| Formula | Method | Remark | Static dielectric constant ε0 |
|---|---|---|---|
| a-Te-Si-Sb (21 at.% Si and 8 at.% Sb, balance Te) | ML-r²SCAN | a learned potential made the glass | 16.9 |
| a-Se-Te-Ge (25 at.% Te and 20 at.% Ge, balance Se) | ML-r²SCAN | a learned potential made the glass | 12.2 |
| a-Te-Ga-La-S (27 at.% Ga, 21 at.% La and 21 at.% S, balance Te) | ML-r²SCAN | a learned potential made the glass | 20.0 |
| amorphous Sn67Fe18Zn15 oxide | ML-r²SCAN | a learned potential made the glass | 14.7 |
| amorphous phosphorus aluminum indium zirconium oxide (P0.37Al0.36In0.16Zr0.11O1.925) | ML-r²SCAN | a learned potential made the glass | 8.0 |
| a-Hf27.2Mg6.3Ba3.7O58.9N3.8 | ML-r²SCAN | a learned potential made the glass | 17.6 |
| a-Se-As-Ge (25 at.% As and 15 at.% Ge, balance Se) | ML-r²SCAN | a learned potential made the glass | 9.5 |
| amorphous Si69Bi18B13 oxide | ML-r²SCAN | a learned potential made the glass | 5.87 |
| amorphous zirconium boron germanium silicon oxide (Zr0.44B0.23Ge0.22Si0.11O1.885) | ML-r²SCAN | a learned potential made the glass | 11.5 |
| a-As-P-Ge (44 at.% P and 12 at.% Ge, balance As) | ML-r²SCAN | a learned potential made the glass | 13.9 |
| a-Se-Si-Bi (33 at.% Si and 27 at.% Bi, balance Se) | ML-r²SCAN | a learned potential made the glass | 14.5 |
| a-Se-Sb-Te (37 at.% Sb and 17 at.% Te, balance Se) | ML-r²SCAN | a learned potential made the glass | 34.0 |
| a-Si-Se-S (32 at.% Se and 26 at.% S, balance Si) | ML-r²SCAN | a learned potential made the glass | 6.25 |
| amorphous Si77Y23 oxynitride with 50% N | ML-r²SCAN | a learned potential made the glass | 9.9 |
| amorphous silicon magnesium boron oxide (Si0.7Mg0.23B0.07O1.735) | ML-r²SCAN | a learned potential made the glass | 5.03 |
| amorphous Zr79Ge21 oxide | ML-r²SCAN | a learned potential made the glass | 19.7 |
| amorphous Zn78Ga13In5Si4 oxide | ML-r²SCAN | a learned potential made the glass | 12.0 |
| a-SiC0.515 (mass density 2.482 g cm⁻³) | ML-r²SCAN | a learned potential made the glass | 16.4 |
| amorphous Nb59La41 oxide | ML-r²SCAN | a learned potential made the glass | 22.6 |
| amorphous aluminum tungsten barium oxide (Al0.65W0.25Ba0.1O1.825) | ML-r²SCAN | a learned potential made the glass | 9.0 |
| amorphous La67Y33 oxide | ML-r²SCAN | a learned potential made the glass | 23.7 |
| amorphous W41Ta30Nb29 oxide | ML-r²SCAN | a learned potential made the glass | 15.5 |
| amorphous Zn48Ge33W19 oxide | ML-r²SCAN | a learned potential made the glass | 10.6 |
| a-Si20.4Zr9.3Ti7.4O40.9N22 | ML-r²SCAN | a learned potential made the glass | 13.2 |
| amorphous tin bismuth zinc oxide (Sn0.58Bi0.23Zn0.19O1.695) | ML-r²SCAN | a learned potential made the glass | 17.3 |
| a-Si22.1Y8Al6.9B1.1O49.6N12.4 | ML-r²SCAN | a learned potential made the glass | 8.5 |
| a-(Zr0.66Ti0.14Si0.12Hf0.08)O2 | ML-r²SCAN | a learned potential made the glass | 20.6 |
| a-Se-Al-As (12 at.% Al and 2 at.% As, balance Se) | ML-r²SCAN | a learned potential made the glass | 8.8 |
| amorphous Hf91Ta5Ge4 oxide | ML-r²SCAN | a learned potential made the glass | 18.8 |
| a-Se-Te-As-S (27 at.% Te, 23 at.% As and 14 at.% S, balance Se) | ML-r²SCAN | a learned potential made the glass | 15.8 |
| amorphous Au73Si27 oxide | ML-r²SCAN | a learned potential made the glass | 10.9 |
| amorphous Zr70Ni30 oxide | ML-r²SCAN | a learned potential made the glass | 21.9 |